Neural-network predictions for real and hypothetical materials (not calculations)

[ML-r2SCAN+rVV10 with HSE06 band edges] cubic TiNiSn(110)/tetragonal La2O2Te(101): conduction-band offset (film minus the substrate) = -1.13 eV
[ML-r2SCAN+rVV10 with HSE06 band edges] monoclinic Nb2O5(100)/spinel MgSc2S4(110): conduction-band offset (film minus the substrate) = -0.62 eV
[ML-r2SCAN+rVV10 with HSE06 band edges] antifluorite Li2O(111)/grossite CaAl4O7(110): conduction-band offset (film minus the substrate) = 1.53 eV
[ML-r2SCAN+rVV10 with HSE06 band edges] hexagonal CdS(11-20)/hexagonal CaAgAs(10-10): conduction-band offset (film minus the substrate) = -0.05 eV
[ML-r2SCAN+rVV10 with HSE06 band edges] cubic Si(111)/tetragonal AgAlS2(101): conduction-band offset (film minus the substrate) = -0.73 eV
[ML-r2SCAN+rVV10 with HSE06 band edges] rhombohedral BaNiF6(10-10)/orthorhombic GeS(100): conduction-band offset (film minus the substrate) = -1.02 eV
[ML-r2SCAN+rVV10 with HSE06 band edges] CdSb-type ZnAs(100)/cubic SiGe(110): conduction-band offset (film minus the substrate) = -0.16 eV
[ML-r2SCAN+rVV10 with HSE06 band edges] rhombohedral RbTmS2(10-14)/rhombohedral Bi2Te2S(0001) (remark: 4f levels left out): conduction-band offset (film minus the substrate) = 2.86 eV
[ML-r2SCAN+rVV10 with HSE06 band edges] Pnma Sr2Si(100) on Imma Zn2SnO4(010) [spinel (110)]: conduction-band offset (film minus the substrate) = 0.50 eV
[ML-r2SCAN+rVV10 with HSE06 band edges] cubic TiPtGe(110)/spinel MgIn2S4(100): conduction-band offset (film minus the substrate) = 0.56 eV
[ML-r2SCAN+rVV10 with HSE06 band edges] TiO2(100) (P42/mnm)/hexagonal MoSe2(0001): conduction-band offset (film minus the substrate) = -0.74 eV
[ML-r2SCAN+rVV10 with HSE06 band edges] P-3m1 La2O2S(0001) on Fm-3m K2Te(111): conduction-band offset (film minus the substrate) = 0.38 eV